Estimated by a model fitted to DFT

At the ML-HSE06 level, the N_S-Mn_i pair in 2H-MoS2 (space group P63/mmc) (remark: shallow levels aren't counted) shows a +1/0 ionization level above the VBM of 1.26 eV.